Approximate values from a learned model for materials that may not exist

interface of GaPSb (Sb content 68.75%) with HgCdS (Hg content 31.25%), (001) orientation, at the in-plane lattice constant of GaAs; ML-HSE06 + SOC (remark: this method failed a lab check); band offset CBM(second layer) − CBM(first layer) -1.01 eV